Properties predicted by machine learning for possibly hypothetical materials

Calculations on orthorhombic TaNa3O4 (Pmn21) with ML-DFT-r2SCAN yield a mean phonon frequency of 315 cm-1.
With ML-HSE06 with spin–orbit coupling, we obtain for the Zn0.3125Mg0.6875S0.0625Se0.9375/Al0.5625Ga0.4375As0.375Sb0.625 heterojunction on InP(001) a predicted first layer's gap of 2.98 eV.
With ML-DFT-r2SCAN, we obtain for rhombohedral Zn2PdBa (R3m) a resistivity times mean free path along best axis of 12.0 ×10⁻¹⁶ Ω m².
With ML-DFT-r2SCAN, we obtain for trigonal Ti2PtNi (P-3m1) a cohesive energy with spin-orbit coupling of 5.45 eV/atom.